README: all listed values are machine-learned estimates of what the stated method would give and should not be cited as calculations or measurements. Some random noise has been added.

Modelling monolayer MoSe2 containing an empty Se lattice site and an added Co atom on top of the layer as nearest neighbours with surrogate HSE06, one finds that the neutral complex binding energy is 2.71 eV.
Our surrogate HSE06 estimate of the pairing energy (isolated neutral defects minus neutral pair, positive if bound) for Mg at a site normally held by Sn and an extra Cr atom between lattice sites in adjacent positions in the litharge-type SnO lattice is -1.05 eV.
With surrogate HSE06, the pair stabilization energy (energy saved by combining two neutral defects into a neutral complex) for the first-neighbour pair formed by substitutional P on the Hf site and substitutional S on the O site in HfZrO4 is 1.2 eV.
The predicted neutral binding energy (referenced to the two isolated neutral defects, positive if pairing is favoured) for a complex of one Si atom in place of a host P atom and Si at a site normally held by P at nearest-neighbour separation in zinc-blende InP, using surrogate HSE06, is 0.3 eV.
The defect-pair binding energy for the nearest-neighbour configuration of the Nb-on-Te substitution and an adsorbed vanadium atom in monolayer MoTe2 (remark: all defects neutral), according to surrogate HSE06, is 0.3 eV.
For the nearest-neighbour pair of interstitial vanadium and Ag on the Sc sublattice in Sc2O3 (remark: all defects neutral), surrogate HSE06 gives the binding energy as 5.40 eV.
For a complex of F at a site normally held by O and H occupying one O site at nearest-neighbour separation in α-Al2O3, surrogate HSE06 gives the neutral-pair binding energy (positive when the pair is more stable than its separate neutral parts) as 2.95 eV.
Next is an extra Mo atom between lattice sites directly beside interstitial Ag in bulk 2H-MoS2, where surrogate HSE06 puts the defect-pair binding energy (all species neutral, positive for attraction) at 0.6 eV.
At the surrogate HSE06 level, the association energy (energy released on pairing, with all species neutral) for F occupying one As site immediately neighbouring a single F interstitial in zinc-blende GaAs is 3.1 eV.
Entry for a defect pair in monolayer MoTe2 with Bi substituting for Mo next to Bi at a site normally held by Mo: surrogate HSE06 complex binding energy (sum of the two neutral formation energies minus that of the neutral pair) = about 1.20 eV.
When crystalline InGaZnO4, with Ga and Zn ordered in rows with Re occupying one Ga site sitting right next to substitutional Be on the Ga site is treated with surrogate HSE06, the binding energy (neutral pair relative to its separate neutral parts, positive if bound) is about 2.0 eV.
Entry for θ-Al2O3 with O at an interstitial site sitting right next to a single Nb interstitial: surrogate HSE06 pairing energy (isolated neutral defects minus neutral pair, positive if bound) = 5.2 eV.
In the surrogate HSE06 description of rhombohedral LaAlO3 containing an extra vanadium atom between lattice sites and an interstitial Ru atom as nearest neighbours, the neutral binding energy (referenced to the two isolated neutral defects, positive if pairing is favoured) is about 1.65 eV.
The short answer is that the surrogate HSE06 neutral-pair binding energy (positive when the pair is more stable than its separate neutral parts) for S on the Se sublattice with an interstitial Zr atom as its nearest neighbour in bulk 2H-WSe2 is 0.46 eV.
Surrogate HSE06 puts the neutral-pair binding energy for Ta at a site normally held by Zn immediately neighbouring the Se vacancy in zinc-blende ZnSe at 1.4 eV.
